ML-RPBE gives the (111) surface of ZrAgZn2 in Fm-3m an adsorption energy of OH by RPBE of -1.17 eV.
ML-r²SCAN gives the FeNi₄Sb₃(001) surface in P4/mmm an adsorption energy of N by r2SCAN of 0.92 eV.
an ML model of the study of adsorption in HSE06+D4 (starting from r2SCAN's structures) predicts that the V₃Fe₅Zn₂(001) surface in Cm has an adsorption energy of H by HSE06+D4 of -0.50 eV.
ML-r²SCAN predicts that the BaNi₃Si₂(0001) surface in P321 has an adsorption energy of O by r2SCAN of -1.60 eV.
ML-RPBE predicts that the Ba₅Pd₂Ag(211) surface in I4/mcm has an adsorption energy of N by RPBE of -0.50 eV.
ML-BEEF-vdW, on RPBE's structures predicts that the Sc₄Ru₇Ge₆(321) surface in Im-3m has an adsorption energy of OH by BEEF-vdW of -1.43 eV.
ML-RPBE gives the Ba₂Rh₂GeSi(103) surface in P4mm an adsorption energy of N by RPBE of -0.44 eV.
ML-RPBE gives the (121) surface of HfCoAl in Imma an adsorption energy of C by RPBE of 1.26 eV.
ML-RPBE predicts that the SrCuZnGe₂(211) surface in I-4m2 has an adsorption energy of S by RPBE of -1.18 eV.
an ML model of the study of adsorption in HSE06 (starting from r2SCAN's structures) predicts that the Ac₂CdTl(110) surface in Fm-3m has an adsorption energy of H by HSE06 of -0.62 eV.
ML-RPBE gives the CuMn(CN)₄(001) surface in Cmcm an adsorption energy of Cl by RPBE of 0.50 eV.
ML-RPBE predicts that the MgMn(110) surface in Pm-3m has an adsorption energy of C by RPBE of 2.33 eV.
ML-r²SCAN predicts that the BaMgIn₂Ge(100) surface in Imm2 has an adsorption energy of O by r2SCAN of -1.45 eV.
ML-RPBE predicts that the Sc₄N₃H(0001) surface in R-3m has an adsorption energy of C by RPBE of 2.45 eV.
ML-r²SCAN gives the BaMgO₂(01-12) surface in P3₁21 an adsorption energy of NH3 by r2SCAN of -1.18 eV.
ML-RPBE gives the HoOs₂B₂(111) surface in Fddd an adsorption energy of H by RPBE of -0.88 eV.
ML-RPBE predicts that the dimagnesium diphosphate(110) surface in C2/m has an adsorption energy of OH by RPBE of 2.05 eV.
an ML model of the study of adsorption in HSE06+D4 (starting from r2SCAN+rVV10's structures) gives the titanium(III) nitride(100) surface in Fm-3m an adsorption energy of S by HSE06+D4 of -0.79 eV.
an ML model of the study of adsorption in HSE06 (starting from r2SCAN's structures) gives the Cu₂HgSiTe₄(100) surface in I-4 an adsorption energy of O by HSE06 of -0.28 eV.
ML-RPBE gives the TiBiSb(0001) surface in P6₂22 an adsorption energy of Cl by RPBE of -1.51 eV.
ML-RPBE predicts that the Rb₂Au₃Ga₂(102) surface in P2₁/c has an adsorption energy of N by RPBE of 0.99 eV.
ML-RPBE predicts that the Sm₃Ni₆Ga₂(211) surface in Im-3m has an adsorption energy of C by RPBE of 1.62 eV.
ML-RPBE gives the nickel mononitride(111) surface in Cmcm an adsorption energy of COOH by RPBE of -0.58 eV.
ML-RPBE predicts that the (11-21) surface of MgAlPtAu in P3 has an adsorption energy of Cl by RPBE of -1.48 eV.
ML-r²SCAN gives the VFe₃As₄(011) surface in Pm an adsorption energy of O by r2SCAN of -0.48 eV.
ML-BEEF-vdW, on RPBE's structures gives the RhMoSi(101) surface in Pnma an adsorption energy of CO by BEEF-vdW of -1.90 eV.
ML-RPBE gives the Al₂C₂Cl(100) surface in C2/c an adsorption energy of C by RPBE of 4.13 eV.
an ML model of the study of adsorption in HSE06 (starting from r2SCAN's structures) gives the Tb₂Co₂S(201) surface in P4/mbm an adsorption energy of CO by HSE06 of -2.03 eV.
ML-r²SCAN gives the LaAgCdAs₂(0001) surface in P3m1 an adsorption energy of Cl by r2SCAN of -0.29 eV.
ML-r²SCAN predicts that the BaGa₂HfO₆(001) surface in P-1 has an adsorption energy of H2O by r2SCAN of -0.64 eV.
ML-RPBE gives the (118) surface of Gd2GaAl4Ge2 in I4/mmm an adsorption energy of C by RPBE of 2.78 eV.
ML-r²SCAN predicts that the TiReSi(10-12) surface in P6₃/mmc has an adsorption energy of OH by r2SCAN of -1.84 eV.